compound	theory	electron injection barrier [eV]
Al(001) deposited on GaPO₄(011̄2)	ML-r2SCAN+rVV10 with HSE06 band edges	1.9
Sb(0001) deposited on ScN(001)	ML-r2SCAN+rVV10 with HSE06 band edges	0.5
Rh(111) deposited on CaSnO₃(001)	ML-r2SCAN+rVV10 with HSE06 band edges	1.1
Ag(111) on LaPO4(010) (monazite structure)	ML-r2SCAN+rVV10 with HSE06 band edges	3.6
Cu(001) on ZnWO4(010) (wolframite structure)	ML-r2SCAN+rVV10 with HSE06 band edges	0.5
In(101) deposited on CuAlO₂(011̄2)	ML-r2SCAN+rVV10 with HSE06 band edges	1.3
Ga(010) on LiF(001) (rock salt structure)	ML-r2SCAN+rVV10 with HSE06 band edges	6.4
Sn(100) deposited on Hf-terminated SrHfO₃(101)	ML-r2SCAN+rVV10 with HSE06 band edges	2.4
Re(0001) deposited on baddeleyite-type HfO₂(111)	ML-r2SCAN+rVV10 with HSE06 band edges	1.8
Au(001) deposited on MgTiO₃(101̄4)	ML-r2SCAN+rVV10 with HSE06 band edges	1.7
CuZn(110) deposited on Sc₂O₃(110)	ML-r2SCAN+rVV10 with HSE06 band edges	2.3
Pt₃Sn(111) deposited on baddeleyite-type ZrO₂(001)	ML-r2SCAN+rVV10 with HSE06 band edges	1.7